Surrogate-model predictions

C (Fd-3m), Se(i) carrying total charge 0, diamond-cubic
functional: ML-estimated r2SCAN
energy barrier for diffusion (excluding formation): 5.25 eV

zinc-blende InP, one Sr atom in place of a host In atom and F occupying one P site side by side
functional: ML-predicted HSE06
complex binding energy, F_P(+1) + Sr_In(-1) → F_P–Sr_In(0): 1.39 eV

θ-Al2O3 (C2/m), Li_i defect paired with Cl on the O sublattice at nearest-neighbour distance
functional: ML-HSE06
neutral-state association energy: 1.8 eV

4H-SiC, single As atom replacing Si next to the N-on-Si substitution
functional: surrogate HSE06
energy gain upon As_Si(+1) + N_Si(+1) → As_Si–N_Si(+2): -0.33 eV